Calculated results with some random noise added

Compound & Symmetry & Case & Method & Remark & Result \\
\hline
BeO & P63mc & argon migration by the interstitial mechanism, wurtzite, charge 0 & approximate r2SCAN & - & energy barrier for diffusion (excluding formation) (in all three dimensions) 1.18 eV \\
YF3 & - & interstitial Hf with charge +4, orthorhombic & approximate r2SCAN & The lowest form's or the saddle's largest moves, in the smaller cell and then in HSE06, add up to over 0.8 Å, so HSE06's value is less sure & migration energy (along [0 1 0]) 1.05 eV \\